Machine-learning estimates, not calculations

When scandium-vacancy-assisted migration of scandium-site lanthanum in Sc2O3 [Ia-3, #206] (bixbyite, -3 charge state) is calculated with ML-r²SCAN, the migration barrier is 2.88 eV. When a nearest-neighbor Mg(In)–Ta(In) pair in cubic In2O3 is calculated with ML-predicted HSE06, the pair binding energy ((Mg(In)-Ta(In))^+ formed from Mg(In)^- + Ta(In)^2+, > 0 is attractive) is 0.89 eV.